# ML estimates for possibly hypothetical materials (not first-principles results)

With ML-r2SCAN, we obtain for Ca2La3Ag2PdO11 in #14 a longitudinal sound speed of 5.43 km/s.
Calculations on YPoI in #59 with ML-r2SCAN+rVV10 yield a longitudinal sound speed of 2.49 km/s.
With ML-r2SCAN, we obtain for NaGd8Sc7Sn7PtO4 in Cmcm a longitudinal sound speed of 4.34 km/s.
With ML-r2SCAN, we obtain for Zr2RhPt5 in #55 a longitudinal sound speed of 4.86 km/s.
With ML-r2SCAN, we obtain for Hf4RuC5 in #166 a longitudinal sound speed of 6.39 km/s.
With ML-r2SCAN, we obtain for LiTi2Si2 in #127 a longitudinal sound speed of 7.99 km/s.
With ML-r2SCAN, we obtain for CaYSiSnRh in #160 a longitudinal sound speed of 4.70 km/s.
Calculations on Ti2V2O7 in #2 with ML-r2SCAN+rVV10 yield a longitudinal sound speed of 8.10 km/s.
Calculations on Cu3Ti2V2O12 in #7 with ML-r2SCAN yield a longitudinal sound speed of 6.41 km/s.
With ML-r2SCAN, we obtain for NaSi2N3 in #36 a longitudinal sound speed of 10.02 km/s.
Calculations on MgGa2TeO6 in C2/c with ML-r2SCAN yield a longitudinal sound speed of 5.92 km/s.
Calculations on RuSn9Si2 in #123 with ML-r2SCAN yield a longitudinal sound speed of 3.86 km/s.